{"formula": "Al2NiAgH2O6", "sg": "C2/m, No. 12", "xc": "ML-DFT-HSE06", "estimated band-gap energy [eV]": 2.29}
{"formula": "La2GeSb3As9Pt9", "sg": "P4/mmm, No. 123", "xc": "ML-DFT-HSE06", "estimated band-gap energy [eV]": 0.00}
{"formula": "Sr4NS", "sg": "C2/m, No. 12", "xc": "ML-DFT-HSE06", "estimated band-gap energy [eV]": 0.00}
{"formula": "MnNCl3", "sg": "P4332, No. 212", "xc": "ML-DFT-HSE06", "estimated band-gap energy [eV]": 3.26}
{"formula": "TiV7Ge16Cl48", "sg": "I-4", "xc": "ML-DFT-HSE06", "estimated band-gap energy [eV]": 1.86}
{"formula": "SrTa6O16", "sg": "Cm, No. 8", "xc": "ML-DFT-HSE06", "estimated band-gap energy [eV]": 4.45}
{"formula": "C10H11F3O2S", "sg": "P21, No. 4", "xc": "ML-DFT-HSE06", "estimated band-gap energy [eV]": 5.21}
{"formula": "PdGaRhO6", "sg": "P42nm", "xc": "an ML model of an optimally tuned hybrid with spin-orbit coupling", "estimated band-gap energy [eV]": 0.99}
{"formula": "Ac(IO3)3", "sg": "P21/c, No. 14", "xc": "ML-DFT-HSE06", "estimated band-gap energy [eV]": 5.06}
{"formula": "Hf2O2TeS", "sg": "P21, No. 4", "xc": "ML-DFT-HSE06", "estimated band-gap energy [eV]": 2.24}
{"formula": "Ba7Mo(BO3)6", "sg": "R-3, No. 148", "xc": "ML-DFT-HSE06", "estimated band-gap energy [eV]": 2.07}
{"formula": "Ca3SnSe4", "sg": "P2/c, No. 13", "xc": "ML-G0W0 with spin-orbit coupling", "estimated band-gap energy [eV]": 2.70}
{"formula": "La6Ge3SeTe2", "sg": "P2/m, No. 10", "xc": "ML-DFT-HSE06", "estimated band-gap energy [eV]": 0.00}
{"formula": "Zn6Al12O23(O2)", "sg": "P3121, No. 152", "xc": "ML-DFT-HSE06", "estimated band-gap energy [eV]": 4.29}
{"formula": "Ba2SnBi2", "sg": "Immm, No. 71", "xc": "ML-DFT-HSE06", "estimated band-gap energy [eV]": 0.00}
{"formula": "GeTe3", "sg": "Pmm2, No. 25", "xc": "ML-DFT-HSE06", "estimated band-gap energy [eV]": 0.00}
{"formula": "Au2MgTe3", "sg": "C2/m", "xc": "ML-DFT-HSE06", "estimated band-gap energy [eV]": 0.00}
{"formula": "MgIn2O4", "sg": "R3m", "xc": "ML-DD-r2SCANH with spin-orbit coupling", "estimated band-gap energy [eV]": 4.05}
{"formula": "BaCaCeO4", "sg": "P-4m2, No. 115", "xc": "ML-DFT-HSE06", "estimated band-gap energy [eV]": 4.14}
{"formula": "C4H2Cl2O3", "sg": "P-1, No. 2", "xc": "ML-DFT-HSE06", "estimated band-gap energy [eV]": 4.81}
{"formula": "Ca(SH)Br", "sg": "P63mc, No. 186", "xc": "ML-DFT-HSE06", "estimated band-gap energy [eV]": 5.27}
{"formula": "Rb6H4S", "sg": "Cmcm, No. 63", "xc": "ML-DFT-HSE06", "estimated band-gap energy [eV]": 3.46}
{"formula": "Na2Y2B2TeO10", "sg": "P21/c, No. 14", "xc": "ML-DFT-HSE06", "estimated band-gap energy [eV]": 5.15}
{"formula": "FS2O5", "sg": "Pbcn, No. 60", "xc": "ML-DFT-HSE06", "estimated band-gap energy [eV]": 5.53}
{"formula": "Sc2V4O13", "sg": "P21/c, No. 14", "xc": "ML-DFT-HSE06", "estimated band-gap energy [eV]": 4.13}
{"formula": "tantalum oxide tribromide (TaOBr3)", "sg": "P42/mnm, No. 136", "xc": "ML-DFT-HSE06", "estimated band-gap energy [eV]": 3.04}
{"formula": "ZnAl6SiP8", "sg": "P3m1, No. 156", "xc": "ML-DFT-HSE06", "estimated band-gap energy [eV]": 1.69}
{"formula": "Ag3ScI6", "sg": "P31m", "xc": "ML-GW (G0W0 from HSE06)", "estimated band-gap energy [eV]": 3.69}
{"formula": "Ca6Sr3Pb3Cu6Cr6Sb2S32", "sg": "R3", "xc": "ML-DFT-HSE06", "estimated band-gap energy [eV]": 1.62}
{"formula": "Np2H2TeS", "sg": "P-3m1", "xc": "ML-DFT-HSE06", "estimated band-gap energy [eV]": 1.37}
{"formula": "KTlRe2O8", "sg": "P1, No. 1", "xc": "ML-DFT-HSE06", "estimated band-gap energy [eV]": 4.79}
{"formula": "Zn4MnO5", "sg": "P3m1, No. 156", "xc": "ML-DFT-HSE06", "estimated band-gap energy [eV]": 1.51}